Machine-learning estimates, not calculations

Q: What does ML-estimated r²SCAN give for interstitial In diffusion in monoclinic hafnia (q = +3)?
A: The migration barrier is 2.33 eV.